Estimated by a model fitted to DFT

α-quartz SiO2, complex of Cd on the Si sublattice and a single Mg atom replacing Si at nearest-neighbour separation by ML-predicted HSE06 → pair binding energy (Cd_Si(-1) + Mg_Si(-1) → Cd_Si–Mg_Si(-2)) 1.11 eV